ML-r2SCAN+rVV10 gives the Nb<sub>3</sub>Ge (111)/Cr<sub>2</sub>AlC (0001) interface (remark: this method failed a lab check) a work of separation of 4.42 J/m². ML-r2SCAN+rVV10 predicts that the LaRu<sub>2</sub> (110)/CoB (210) interface (remark: this method failed a lab check) has a work of separation of 4.01 J/m².